# Estimates from a network trained on simulations for possibly hypothetical materials

Within ML-r2SCAN+rVV10, a (011) slab of boron thiophosphate (BPS4) [Ibca, no. 73] (from the bulk band edges) is found to have an ionization potential of 6.24 eV.
Within ML-r2SCAN, BiTiVS4 [P21, no. 4] is found to have an incompressibility of 46.8 GPa.
Within ML-r2SCAN+rVV10, CsRbGdTlBr6 [R3, no. 146] is found to have an effective hole mass of 2.29 m₀.
Within ML-r2SCAN+U, Ba2YPuO6 [I4/m, no. 87] is found to have an electron effective mass of 20.1 m₀.
the AlxGa1−xAs (x = 0.375)/Si1−xGex (x = 0.40625) interface grown on GaAs(110) was studied in ML-HSE06 + SOC (remark: this method failed a lab check), where its valence band offset E_v(Al0.375Ga0.625As) − E_v(Si0.59375Ge0.40625) equals -0.40 eV.
Within ML-HSE06, O-site F in monoclinic dibarium magnesium disilicate (remark: further charges may be stable) is found to have an ε(+/0) − E_v of 5.19 eV.
Within ML-r2SCAN+rVV10, PdGaF7 [P21/c] is found to have a shear elastic modulus of 33.4 GPa.
Tl3ZnTi [C2/m] was studied in ML-r2SCAN+rVV10, where its incompressibility equals 49.9 GPa.
crystalline Mo3WC4 on top of a-ZrO2, interfacial oxygen 2 nm⁻² was studied in ML-r2SCAN (remark: a learned potential made the glass), where its work of separation W_sep without relaxation equals 2.84 J m⁻².
a (201)-oriented ScNi3Ge2 surface [C2/m, no. 12] was studied in ML-r2SCAN, where its surface energy equals 1.64 J m⁻².
V and Zn on each other's sites in V3Zn2N [P4132] (charge: 0) was studied in ML-r2SCAN, where its swap energy ΔE_swap for two nearby atoms equals 2.52 eV.
S-site F in ordered ZnTe0.5S0.5 [Pmn21, no. 31] (in the growth limit that most favours this defect) was studied in ML-r2SCAN+rVV10 with HSE06 band edges (remark: further charges may be stable), where its formation energy ΔE_f with the Fermi level at the center of the bandgap equals 1.33 eV.
the InxAl1−xP (x = 0.5)/InxAl1−xAs (x = 0.3125) interface grown on InP(110) was studied in ML-HSE06 + SOC (remark: this method failed a lab check), where its valence band offset E_v(In0.5Al0.5P) − E_v(In0.3125Al0.6875As) equals -0.29 eV.
A neutral Bi vacancy defect in BiNiC2 [Amm2, no. 38] (Bi-rich limit) was studied in ML-r2SCAN, where its E_form equals 0.99 eV.
BaSrPtAuN [P63/mmc, no. 194] was studied in ML-r2SCAN, where its resistivity ρ at 300 K equals 29.0 uOhm cm.
Ta2BSb [P4/mmm, no. 123] was studied in ML-r2SCAN, where its estimated VBM–CBM gap equals 0.00 eV.
CsKMgCl4 [Pnma] was studied in ML-r2SCAN (remark: without LO-TO splitting), where its top zone-centre optical mode equals 390 cm⁻¹.
elemental nitrogen (N) [P63/mmc, no. 194] was studied in ML-r2SCAN+rVV10, where its average linear thermal expansivity at T = 300 K equals 30.8 ppm/°C.
strontium gallate (SrGa2O4) [P63, no. 173] was studied in ML-r2SCAN, where its incompressibility equals 79 GPa.
Al(SH)S [Cmc21, no. 36] was studied in ML-r2SCAN+rVV10, where its estimated VBM–CBM gap equals 2.75 eV.
CsZnPH4Br4 [Pnma, no. 62] was studied in ML-HSE06, where its estimated VBM–CBM gap equals 5.30 eV.
the SrSnxTi1−xO3 (x = 0.25)/BaTiO3 interface grown on LaScO3(001) was studied in an ML model of a dielectric-dependent hybrid + SOC (remark: this method failed a lab check), where its valence band offset E_v(SrSn0.25Ti0.75O3) − E_v(BaTiO3) equals -0.22 eV.
La12In3Sn [P4/mmm, no. 123] was studied in ML-r2SCAN, where its ħω_p equals 3.00 eV.
Within ML-r2SCAN, a dilute W solute in elemental manganese (Mn) [P4132, no. 213] is found to have an impurity solution energy relative to its pure element of 0.62 eV.